Machine-learning estimates, not calculations

We ran ML-predicted HSE06 on F on O's site next to interstitial C in wurtzite BeO in P63mc (remark: shallow levels aren't counted) and found that its energy of the +1/0 transition above the valence band top is 5 eV.

When Ti interstitial with charge +1 in Si2N2O (orthorhombic) is calculated with estimated r2SCAN, the migration barrier is 0.78 eV.

When an extra, interstitial F atom beside Sr replacing a Ga atom in wurtzite GaN in P63mc is calculated with ML-HSE06, the binding energy (positive if they attract) (between neutral defects) is 1.4 eV.

When C on O's site next to interstitial Be in bixbyite In2O3 is calculated with estimated HSE06, the neutral-state association energy is 1.23 eV.

We ran ML-HSE06 on one Sn atom in place of a host Ti atom paired with C occupying one O site at nearest-neighbour distance in anatase TiO2 in I41/amd and found that its binding energy of the -2 complex is 0.22 eV.

When Sr in place of one Al atom next to substitutional Y on the Al sublattice in wurtzite AlN in P63mc is calculated with ML-predicted HSE06 (remark: shallow levels aren't counted), the position of the +2/+1 level above the VBM is 0.04 eV.

We ran surrogate r2SCAN on Cl hopping via vacancies in ZrO2 in P42/nmc (tetragonal, on O's site, paired with a vacancy of O, charge +3) and found that its activation energy for migration is 1.24 eV.

We ran ML-HSE06 on substitutional Ta on the Zn site and substitutional Br on the Te site side by side in ZnTe in F-43m and found that its complex binding energy, Br_Te(+1) + Ta_Zn(-1) → Br_Te–Ta_Zn(0) is 0.8 eV.

We ran ML-estimated HSE06 on a nearest-neighbor pair of interstitial O and a Co interstitial in diamond cubic Si in Fd-3m and found that its binding energy for E_F pinned at the conduction band's bottom is 0.39 eV.

When a Cr interstitial beside a B atom occupying a Ge site in diamond-cubic Ge is calculated with ML-predicted HSE06, the pair binding energy at total charge +1 is 0.63 eV.

When the N_O-Y_Mg pair in rock-salt MgO is calculated with ML-estimated HSE06, the fixed-charge binding energy (q = +2) is -0.49 eV.

When I on the O sublattice adjacent to Ge occupying one Cu site in cuprite (Cu2O) is calculated with ML-predicted HSE06 (remark: shallow levels aren't counted), the 0/-1 level relative to the VBM is 1.96 eV.